Machine-learning estimates for known or invented materials

According to ML-r2SCAN+rVV10, Ca5In2Bi2 (Cmce) has a total DOS at the Fermi energy calculated with SOC of 0.485 per eV per atom. According to ML-DFT (r2SCAN), AuSnY (C2/m, no. 12) has a total DOS at the Fermi energy calculated with SOC of 0.328 per eV per atom.